Formula	Symmetry	Functional	Remark	Estimated ∂E_g/∂(ln V) [eV]
Ge5H8N4O4	Cc	ML-r2SCAN+rVV10	-	0.2
LiNbO3	Pnma	ML-r²SCAN	-	-2.3
SrYCuTe2S	Cmcm	ML-r2SCAN+rVV10	-	2.6
BaLa2Bi2O7	P42/mnm	ML-r²SCAN	-	1.8
Dy2O2(SeO4)	C2/c	ML-r²SCAN	4f levels left out	-0.9
Si2Te3Se	Cm	ML-r2SCAN+rVV10	-	3.9
(F2H5)4(P4O12)	P-1	ML-r2SCAN+rVV10	-	-1.7
AgCrSn2F8	Pmmm	ML-r2SCAN+U	-	2.0
C12H9I2N3Pb	Cc	ML-r2SCAN+rVV10	-	1.3
K2Sr2(CO3)3	R3	ML-r²SCAN	-	-4.8
Sm3GaS6	Pnnm	ML-r2SCAN+rVV10	4f levels left out	2.5
KLaSb2S6	P2_1/c	ML-r²SCAN	-	2.1
Co2(OH)3Br	C2/m	ML-r2SCAN+U	-	1.0
Cd2TiO4	Imma	ML-r²SCAN	-	-1.7
Ba4Ca4MnPt3F24	P-1	ML-r2SCAN+U	-	0.2
K2NaAl3Bi2O12	Pm	ML-r²SCAN	-	-3.0